# Learned estimates of DFT results for possibly hypothetical materials (not calculations)

When Imm2 Cu2SnTe3(121) on I41/a CaWO4(101) is calculated with ML-r2SCAN+rVV10 with HSE06 band edges (remark: this method failed a lab check), the Schottky barrier Φ_p is 3.2 eV.
We ran ML-r2SCAN+rVV10 with HSE06 band edges on the PtCoO2(0001)/Ca2Ta2O7(110) interface (remark: this method failed a lab check) and found that its Schottky barrier Φ_p is 1.7 eV.
When Fm-3m HfN(100) on I4/mmm Ba3In2O6(001) is calculated with ML-r2SCAN+rVV10 with HSE06 band edges (remark: this method failed a lab check), the Schottky barrier Φ_p is 2.5 eV.
We ran ML-r2SCAN+rVV10 with HSE06 band edges on the In(101)/ZnGeAs2(101) interface (remark: this method failed a lab check) and found that its Schottky barrier Φ_p is 0.4 eV.
When P-3m1 Ti2O(01-11) on P-62m CaP(10-10) is calculated with ML-r2SCAN+rVV10 with HSE06 band edges (remark: this method failed a lab check), the Schottky barrier Φ_p is 0.8 eV.
When the Hf5Te4(100)/tetragonal HfO2(100) interface, lattice match 2 is calculated with ML-r2SCAN+rVV10 with HSE06 band edges (remark: this method failed a lab check), the Schottky barrier Φ_p is 4.8 eV.
When Pbcn W2C(101) on F-43m LiAlGe(110) is calculated with ML-r2SCAN+rVV10 with HSE06 band edges (remark: this method failed a lab check), the Schottky barrier Φ_p is 0.1 eV.
When the ScAl3(110)/rhombohedral BaTiO3(11-20) interface is calculated with ML-r2SCAN+rVV10 with HSE06 band edges (remark: this method failed a lab check), the Schottky barrier Φ_p is 3.4 eV.
We ran ML-r2SCAN+rVV10 with HSE06 band edges on the ZrH2(112)/AlGaN2(010) [wurtzite (10-10)] interface, lattice match 2 (remark: this method failed a lab check) and found that its Schottky barrier Φ_p is 2.6 eV.
We ran ML-r2SCAN+rVV10 with HSE06 band edges on the V3B4(001)/CaF2(111) interface (remark: this method failed a lab check) and found that its Schottky barrier Φ_p is 7.4 eV.
When the Nb3Pt(111)/GeS(100) interface is calculated with ML-r2SCAN+rVV10 with HSE06 band edges (remark: this method failed a lab check), the Schottky barrier Φ_p is 1.0 eV.
We ran ML-r2SCAN+rVV10 with HSE06 band edges on the Pt2Te3(0001)/InGaAs2(100) [zincblende (110)] interface (remark: this method failed a lab check) and found that its Schottky barrier Φ_p is 0.3 eV.
When the Be(0001)/CuGaO2(01-12) interface is calculated with ML-r2SCAN+rVV10 with HSE06 band edges (remark: this method failed a lab check), the Schottky barrier Φ_p is 1.6 eV.
We ran ML-r2SCAN+rVV10 with HSE06 band edges on the TaSe3(001)/SrN6(011) interface (remark: this method failed a lab check) and found that its Schottky barrier Φ_p is 1.7 eV.
When Fm-3m LaTe(100) on R-3m CsICl2(01-12) is calculated with ML-r2SCAN+rVV10 with HSE06 band edges (remark: this method failed a lab check), the Schottky barrier Φ_p is 2.3 eV.
When P63/mcm Zr5Al3C(0001) on P-4m2 AlGaAs2(112) [zincblende (110)] is calculated with ML-r2SCAN+rVV10 with HSE06 band edges (remark: this method failed a lab check), the Schottky barrier Φ_p is 0.9 eV.
We ran ML-r2SCAN+rVV10 with HSE06 band edges on the NdSb(100)/ScAlN2(100) [wurtzite (11-20)] interface, lattice match 2 (remark: this method failed a lab check; 4f levels left out) and found that its Schottky barrier Φ_p is 2.2 eV.
When the NdSb(100)/CuPN2(101) interface is calculated with ML-r2SCAN+rVV10 with HSE06 band edges (remark: this method failed a lab check; 4f levels left out), the Schottky barrier Φ_p is 1.5 eV.
We ran ML-r2SCAN+rVV10 with HSE06 band edges on the Ca(111)/c-BN(110) interface (remark: this method failed a lab check) and found that its Schottky barrier Φ_p is 3.5 eV.
When P-3m1 PtSe2(0001) on R-3c LaAlO3(10-14) is calculated with ML-r2SCAN+rVV10 with HSE06 band edges (remark: this method failed a lab check), the Schottky barrier Φ_p is 2.7 eV.
When the TaNi2(001)/BaSnO3(100) interface is calculated with ML-r2SCAN+rVV10 with HSE06 band edges (remark: this method failed a lab check), the Schottky barrier Φ_p is 3.0 eV.
When the Pt(111)/Ca3BiN(110) interface is calculated with ML-r2SCAN+rVV10 with HSE06 band edges (remark: this method failed a lab check), the Schottky barrier Φ_p is -0.2 eV.
We ran ML-r2SCAN+rVV10 with HSE06 band edges on Cmcm ZrSi(001) on Pmn21 Cu2HgSiS4(010) (remark: this method failed a lab check) and found that its Schottky barrier Φ_p is 1.2 eV.
We ran ML-r2SCAN+rVV10 with HSE06 band edges on the Mo(111)/TiS3(001) interface (remark: this method failed a lab check) and found that its Schottky barrier Φ_p is 0.9 eV.
We ran ML-r2SCAN+rVV10 with HSE06 band edges on the δ-NbN(100)/Fe2O3(0001) interface (remark: this method failed a lab check) and found that its Schottky barrier Φ_p is 2.5 eV.
When the WC(10-10)/InF3(10-14) interface is calculated with ML-r2SCAN+rVV10 with HSE06 band edges (remark: this method failed a lab check), the Schottky barrier Φ_p is 4.9 eV.
When the LuB12(100) (Fm-3m)/triclinic HfZrO4(110) [baddeleyite (110)] interface is calculated with ML-r2SCAN+rVV10 with HSE06 band edges (remark: this method failed a lab check), the Schottky barrier Φ_p is 4.0 eV.
When Pa-3 CuS2(110) on Pnma NaMgF3(010) is calculated with ML-r2SCAN+rVV10 with HSE06 band edges (remark: this method failed a lab check), the Schottky barrier Φ_p is 4.4 eV.
We ran ML-r2SCAN+rVV10 with HSE06 band edges on the IrGe(001)/BaB2Se6(001) interface (remark: this method failed a lab check) and found that its Schottky barrier Φ_p is 1.3 eV.
We ran ML-r2SCAN+rVV10 with HSE06 band edges on the Sr3SnO(110)/CsN3(112) interface (remark: this method failed a lab check) and found that its Schottky barrier Φ_p is 4.6 eV.
We ran ML-r2SCAN+rVV10 with HSE06 band edges on P6222 TaGe2(10-10) on P-421m AgYTe2(001) (remark: this method failed a lab check) and found that its Schottky barrier Φ_p is 0.8 eV.
When P63/mmc Cr2AlC(0001) on P-43m Cu3TaSe4(100) is calculated with ML-r2SCAN+rVV10 with HSE06 band edges (remark: this method failed a lab check), the Schottky barrier Φ_p is 1.3 eV.